# Neural-network predictions for materials that may not exist

As₄Ba₂N₅Ru₅Si₄Zn₂ (Pmmn, #59) | ML-r²SCAN | bulk elastic modulus: 146 GPa
β-Al₁.₅In₀.₂₅Ga₀.₂₅O₃/β-AlGa₀.₅In₀.₅O₃ heterojunction, coherently strained to (001)-oriented β-Ga₂O₃ | an ML model of a dielectric-dependent hybrid+SOC (remark: this method failed a lab check) | valence band offset (β-Al₁.₅In₀.₂₅Ga₀.₂₅O₃ relative to β-AlIn₀.₅Ga₀.₅O₃): -0.3 eV
Mg6Sc3Al3N10 (P21) | ML-HSE06 | estimated band gap: 3.4 eV
Sn impurity in Co at T = 450 K | ML-r²SCAN | grain-boundary segregation free energy ΔG_seg: -0.7 eV
Nb3O (Cmc21) | ML-r²SCAN | modulus of rigidity (G): 81 GPa
LaSi2 (I41/amd) | ML-r²SCAN | estimated band gap: 0.0 eV
Rh₃Y₇ (P6₃mc, #186), Y vacancy migration, path: the easiest | ML-r²SCAN on a learned potential's paths | activation energy for migration: 0.6 eV
ordered Hg₀.₅Zn₀.₅Se (Pna2₁, #33), Se_Hg | ML-r²SCAN+rVV10 with HSE06 band edges (remark: further charges may be stable) | (+1/0) defect level above the top of the valence band: 0.3 eV
amorphous Ge23As15In51Te11 | ML-r²SCAN with HSE06's shift (remark: a learned potential made the glass; this method failed a lab check) | estimated Tauc optical gap: 0.3 eV
Cu2InGaSe4 (I-42m), (001) surface, from the bulk band edges | ML-HSE06 | E_vac − E_VBM: 5.2 eV
Sr2ZnHfS5 (Cmc21) | ML-HSE06 | ion-clamped dielectric constant: 5.5
CuCo3InSe5 (P1), As on Se's site | ML-r²SCAN with HSE06 band edges (remark: further charges may be stable) | (0/−1) defect level above the top of the valence band: 0.3 eV
amorphous Ti₇Y₃ | ML-r²SCAN (remark: a learned potential made the glass; the modulus is about 15% above a fully relaxed glass's) | E: 58 GPa
K₂O₇Se₂ (P1, #1), Seᵢ | ML-DD-RSH-CAM (remark: further charges may be stable) | (+1/0) defect level above the top of the valence band: 4.8 eV
O₉P₂SrV₂ (Pnma, #62) | ML-HSE06 | ion-clamped dielectric constant: 3.2
hexagonal CuS(0001) on top of cubic NaCl(110) | ML-r²SCAN+rVV10 (remark: this method failed a lab check) | interface separation energy: 0.5 J/m2